Values estimated by a neural network.

Compound  Symmetry  Theory  Energy of cohesion [eV per atom]
Cr5Sn4B4As  R-3m, #166  ML-r²SCAN  4.20